Surrogate-model predictions for real and hypothetical materials (not simulated directly):

crystal; space group; functional; Young's modulus [GPa]
Mn3Ga3CuSnTe2Pt2; R-3m, rhombohedral; ML-r2SCAN; 57